These calculated values have been blurred a little, so none is exact

Task: estimate the approximate HSE06 result for the P_N-Mg_Ga associate in α-gallium mononitride (remark: Mg_Ga–P_N can rearrange into a lower defect).
Answer: binding energy (positive if they attract) (between neutral defects) 0.16 eV